Machine-learning estimates, not calculations

I4/mmm WSi2(001) on Pm-3m RbCaF3(100) by ML-r²SCAN+rVV10 (remark: this method failed a lab check: work of separation) -> work per unit area to separate the interface into two free surfaces 0.61 J/m2
cubic gold(100) on rhombohedral zinc silicate (11-20) by ML-r²SCAN+rVV10 (remark: this method failed a lab check: work of separation) -> work per unit area to separate the interface into two free surfaces 1.09 J/m2
Nb(110) on HfSiO4(100) (zircon structure) by ML-r²SCAN+rVV10 (remark: this method failed a lab check: a work of adhesion's change between two substrates) -> reversible work per unit area to separate the interface into two free surfaces 1.52 J/m2
orthorhombic V<sub>3</sub>B<sub>4</sub>(110) on tetragonal molybdenum monoboride (001) by ML-r²SCAN+rVV10 -> work per unit area to separate the interface into two free surfaces 4.98 J/m2
rhombohedral LaCuO<sub>3</sub>(10-14) on rhombohedral RbLaSe<sub>2</sub>(10-14) by ML-r²SCAN+rVV10 (remark: this method failed a lab check: work of separation) -> work per unit area to separate the interface into two free surfaces 1.02 J/m2
cubic molybdenum(110) on trigonal calcium metaantimonate (10-11) by ML-r²SCAN+rVV10 (remark: this method failed a lab check: work of separation) -> work per unit area to separate the interface into two free surfaces 2.85 J/m2
cubic MgAg(111) on orthorhombic scandium monosilicide (010) by ML-r²SCAN+rVV10 -> work per unit area to separate the interface into two free surfaces 2.01 J/m2
orthorhombic hafnium digermanide (010) on cubic silver(100) by ML-r²SCAN+rVV10 -> work per unit area to separate the interface into two free surfaces 2.2 J/m2
cubic Cu<sub>3</sub>Au(111) on cubic MgPd(100) by ML-r²SCAN+rVV10 -> work per unit area to separate the interface into two free surfaces 2.91 J/m2
cubic strontium titanate (110) on cubic copper tantalum selenide (110) by ML-r²SCAN+rVV10 -> work per unit area to separate the interface into two free surfaces 0.81 J/m2
orthorhombic ruthenium diantimonide (010) on cubic potassium zinc fluoride (100) by ML-r²SCAN+rVV10 -> work per unit area to separate the interface into two free surfaces 0.46 J/m2
Cmcm ZrGe2(021) on Pnma Ni2Si(101) by ML-r²SCAN+rVV10 -> work per unit area to separate the interface into two free surfaces 2.74 J/m2
cubic LaPb<sub>3</sub>(110) on indium monoselenide (0001) [P-6m2] by ML-r²SCAN+rVV10 (remark: this method failed a lab check: work of separation) -> work per unit area to separate the interface into two free surfaces 0.53 J/m2
orthorhombic titanium monoboride (001) on tetragonal digallium pentatelluride (121) by ML-r²SCAN+rVV10 (remark: this method failed a lab check: work of separation) -> work per unit area to separate the interface into two free surfaces 2.58 J/m2
trigonal silver subfluoride (01-11) on orthorhombic Cu<sub>2</sub>CdSiS<sub>4</sub>(010) by ML-r²SCAN+rVV10 (remark: this method failed a lab check: work of separation) -> work per unit area to separate the interface into two free surfaces 0.73 J/m2
P42/mnm Ti2N(210) on P63/mmc MoTe2(0001) by ML-r²SCAN+rVV10 (remark: this method failed a lab check: work of separation) -> work per unit area to separate the interface into two free surfaces 1.51 J/m2
monoclinic Ta<sub>2</sub>Se<sub>3</sub>(10-1) on cubic Ta<sub>3</sub>Al<sub>2</sub>C(100) by ML-r²SCAN+rVV10 -> work per unit area to separate the interface into two free surfaces 1.61 J/m2
Pnma HfSi(001) on Pm-3n Mo3Si(110) by ML-r²SCAN+rVV10 -> work per unit area to separate the interface into two free surfaces 4.08 J/m2
Al(001) on Bi2O3(010) (bismite structure) by ML-r²SCAN+rVV10 (remark: this method failed a lab check: a work of adhesion's change between two substrates) -> reversible work per unit area to separate the interface into two free surfaces 1.06 J/m2
cubic ErMg(100) on cubic Nb<sub>3</sub>Te(111) by ML-r²SCAN+rVV10 -> work per unit area to separate the interface into two free surfaces 2.91 J/m2
orthorhombic LaRh(010) on orthorhombic ruthenium diboride (110) by ML-r²SCAN+rVV10 -> work per unit area to separate the interface into two free surfaces 2.79 J/m2
thallium(0001)/osmium dioxide (110) by ML-r²SCAN+rVV10 (remark: this method has passed no lab check, and failed one on pairs that react) -> reversible work per unit area to separate the interface into two free surfaces 1.37 J/m2
hexagonal Nb<sub>5</sub>N<sub>6</sub>(0001) on trigonal MgO<sub>2</sub>H<sub>2</sub>(0001) by ML-r²SCAN+rVV10 (remark: this method failed a lab check: work of separation) -> work per unit area to separate the interface into two free surfaces 1.96 J/m2
cubic cobalt aluminide (110) on orthorhombic calcium titanate (010) by ML-r²SCAN+rVV10 (remark: this method failed a lab check: work of separation) -> work per unit area to separate the interface into two free surfaces 1.55 J/m2